1. Rb$_{2}$GaI$_{3}$O$_{12}$ [Cmc2$_{1}$]: ML-r2SCAN elastic constant C$_{66}$ 25.1 GPa
2. La$_{5}$PS$_{4}$ [I4/mmm]: ML-r2SCAN+rVV10 elastic constant C$_{66}$ 80.6 GPa
3. uranium magnesium boride (U$_{5}$MgB$_{2}$) [Immm]: ML-r2SCAN elastic constant C$_{66}$ 60.8 GPa
4. strontium cobalt iron oxide (Sr$_{6}$Co$_{3}$FeO$_{12}$) [C2]: ML-r2SCAN+U elastic constant C$_{66}$ 63.4 GPa
5. Zr6Cu3Sb6As2IrPt3 [I-42d]: ML-r2SCAN elastic constant C$_{66}$ 61.2 GPa
6. copper indium germanide (Cu$_{5}$InGe) [Ccc2]: ML-r2SCAN elastic constant C$_{66}$ 43.2 GPa
7. zirconium iridium telluride (Zr$_{2}$IrTe) [P2$_{1}$/m]: ML-r2SCAN elastic constant C$_{66}$ 61.4 GPa
8. strontium chromium zinc silicide (Sr$_{2}$Cr$_{4}$ZnSi$_{3}$) [P$\bar{4}$m2]: ML-r2SCAN elastic constant C$_{66}$ 51.4 GPa
9. rhodium platinum germanide (Rh$_{2}$PtGe$_{4}$) [P$\bar{4}$m2]: ML-r2SCAN elastic constant C$_{66}$ 75.1 GPa
10. GdCoGa2 [Cmmm]: ML-r2SCAN elastic constant C$_{66}$ 54.1 GPa
11. PBa$_{2}$Zn$_{3}$ [Cmmm]: ML-r2SCAN elastic constant C$_{66}$ 16.1 GPa
12. Ca$_{3}$CuGa$_{3}$ intermetallic [C2/m]: ML-r2SCAN elastic constant C$_{66}$ 28.2 GPa